Estimates, from a fitted model

For each compound: ML-estimated bandgap [electron-volts]; ML-estimated thermal conductivity κ [W/(m K)]; ML-estimated enthalpy of formation [eV/atom]
Er2NiS4 | 1.20 1.6 -1.8
Pb$_{0.25}$Ba$_{0.75}$O$_{1.968}$ | 2.54 1.3 -1.9
Cs$_{6}$Sn$_{2}$Se$_{7}$ | 2.36 0.61 -1.2
CeSiAgSe$_{2}$S$_{2}$ | 2.27 1.0 -1.2
In$_{0.2}$Bi$_{1.8}$Te$_{3}$ | 0.24 0.9 -0.20
Nb$_{2}$Si$_{0.85}$Ge$_{0.15}$Te$_{4}$ | 0.31 1.4 -0.58
Cs$_{5}$Ti$_{6}$CuTe$_{27}$ | 0.46 0.53 -0.67
Cs$_{3}$LaNi$_{2}$Cl$_{10}$ | 3.49 0.65 -2.0